formula & symmetry & functional & E$_f$ [eV/atom] \\
\hline
CeCd(PO4)2 & I-4m2 & ML-r²SCAN & -2.65 \\